Machine-learning estimates, not calculations

crystal & symmetry & case & theory & remark & result \\
\hline
alpha-quartz SiO2 & P3221 & single Zr atom replacing Si directly beside substitutional Sb on the Si site & surrogate HSE06 & - & energy lowering upon pairing, Sb_Si(-1) + Zr_Si(0) → Sb_Si–Zr_Si(-1) 0.58 eV \\
hexagonal La2O3 & - & cadmium in place of one lanthanum atom next to gallium replacing a lanthanum atom & ML-estimated HSE06 & - & energy released by the reaction Cd_La(+1) + Ga_La(0) → Cd_La–Ga_La(+1) 0.53 eV \\
rhombohedral LaAlO3 & R-3c & 1NN complex of Fe occupying one Al site with O at a site normally held by La & ML-HSE06 & shallow levels aren't counted & location of ε(0/-1) above the valence band edge 2.48 eV \\
Cu2O & Pn-3m & Cl on O's site next to interstitial vanadium (V, which isn't a vacancy) & estimated HSE & - & pair binding energy for (Cl(O)-vanadium(i))^- from Cl(O)^- + vanadium(i)^0 (> 0 is attractive) 0.42 eV \\
rutile GeO2 & P42/mnm & P substituting for O paired with a N atom at an interstitial site & surrogate HSE06 & shallow levels aren't counted & thermodynamic charge transition level (+4/+2) from the valence band 1.37 eV \\
4H-SiC & - & yttrium substituting for silicon next to a chromium atom at an interstitial site & surrogate HSE06 & - & binding energy (positive if they attract) (Y_Si(-1) + Cr_i(0) → Y_Si–Cr_i(-1)) 0.59 eV \\
θ-Al2O3 & C2/m & 1NN complex of one Li atom in place of a host Al atom with As at a site normally held by Al & surrogate HSE06 & - & binding energy (positive if they attract) (As_Al(0) + Li_Al(-2) → As_Al–Li_Al(-2)) 0.18 eV \\
zinc-blende GaP & - & Na_Ga-Ga_i complex & ML-estimated HSE06 & shallow levels aren't counted & transition level for +1/-1 relative to the VBM 1.66 eV \\
wurtzite BeO & P63mc & Be_O-Ga_Be complex & ML-predicted HSE06 & - & binding energy at E_F = the valence band's top -1.38 eV \\
zinc-blende SiGe & F-43m & As on Ge's site next to S on Si's site, an ordered alloy & estimated HSE06 & - & neutral complex dissociation energy 0.96 eV \\
hafnon, HfSiO4 & - & aluminum in place of one hafnium atom paired with fluorine substituting for oxygen & ML-estimated HSE06 & shallow levels aren't counted & energy of the +1/0 transition above the valence band top 0.25 eV \\
monoclinic ZrO2 & - & V_Zr-Be_i complex & estimated HSE06 & shallow levels aren't counted & transition level above valence band (0/-2) 1.52 eV \\
wurtzite ZnO & P63mc & substitutional Mo on the Zn sublattice next to Sn substituting for Zn & estimated HSE06 & - & pair binding energy at total charge +2 -0.14 eV \\
monoclinic HfO2 & - & Ca on Hf's site next to interstitial C & ML-estimated HSE06 & - & binding energy (attraction positive) for Ca_Hf(-2) + C_i(0) → Ca_Hf–C_i(-2) 0.65 eV \\
BN & F-43m & C substituting for N adjacent to substitutional Mn on the B site & surrogate HSE06 & - & Fermi-level-dependent binding energy at the conduction band's bottom -1.24 eV \\
ZnSe & F-43m & Be hopping via vacancies, zinc-blende, on Zn's site, paired with a vacancy of Zn, charge -2 & ML-estimated HSE06 & - & hopping barrier for long-range diffusion 1.53 eV \\
GaN & - & Mn in interstitial configuration carrying total charge +1, wurtzite & ML-predicted HSE06 & - & long-range migration barrier 1.18 eV \\
diamond (C) & - & substitutional Al on the C sublattice next to an extra, interstitial Li atom & surrogate HSE06 & shallow levels aren't counted & transition level above valence band (+1/0) 0.29 eV \\
Ru & P63/mmc & vacancy-mediated Cr diffusion, hcp, on Ru's site, paired with a vacancy of Ru & ML-estimated r2SCAN & - & kinetic barrier to long-range diffusion 2.17 eV \\
cubic In2O3 & - & Cd on In's site next to interstitial Co & ML-HSE06 & - & E_B (neutral) 2.59 eV \\
cubic ZnTe & - & Na on the Zn sublattice adjacent to Ga occupying one Zn site & ML-HSE06 & - & binding energy (positive if they attract) (between neutral defects) 2.64 eV \\
AlAs & - & interstitial Ni atoms in the +2 charge state, zinc-blende & ML-HSE06 & - & rate-limiting migration barrier 0.68 eV \\
2H-WSe2 & - & Al on W's site next to interstitial H & ML-predicted HSE06 & - & binding energy, neutral complex from neutral partners 1.74 eV \\
wurtzite AlN & P63mc & La_Al-N_i pair & ML-predicted HSE06 & - & binding energy (attraction positive) for La_Al(0) + N_i(-3) → La_Al–N_i(-3) 0.8 eV \\
CoSi2 & - & Si-site Se with an adjacent Si vacancy, fluorite-type & estimated r2SCAN & - & migration energy 2.17 eV \\
Y2O3 & Ia-3 & substitutional Ni on the Y sublattice diffusing with a Y vacancy in the -2 charge state, bixbyite & ML-estimated r2SCAN & - & migration barrier 2.52 eV \\
InGaZnO4 & P2/m & substitutional Al on the In sublattice next to substitutional Sc on the Ga sublattice, an ordered alloy & surrogate HSE06 & - & E_B (neutral) 0.09 eV \\
zinc-blende GaAs & F-43m & Ga atom occupying an As site beside C replacing a Ga atom & estimated HSE06 & - & defect-pair binding energy for C_Ga(+1) + Ga_As(0) → C_Ga–Ga_As(+1) 1.22 eV \\
β-Ga2O3 & - & Ti_Ga-Ni_i complex & ML-predicted HSE06 & - & pair binding energy for a Fermi level at the host's own trapped hole's level -0.86 eV \\
tetragonal SrTiO3 & I4/mcm & single C atom replacing Sr adjacent to substitutional Ga on the Sr site & ML-estimated HSE06 & shallow levels aren't counted & transition level for +4/+3 relative to the VBM 0.34 eV \\
ZB InP & - & Zr_In-V_P complex & ML-estimated HSE06 & - & binding energy (Fermi level at the conduction band's bottom) 0.47 eV \\
diamond-cubic Ge & Fd-3m & complex of an interstitial Cl atom and substitutional Pt on the Ge site at nearest-neighbour separation & ML-predicted HSE06 & - & binding energy (positive if they attract) (between neutral defects) 1.24 eV \\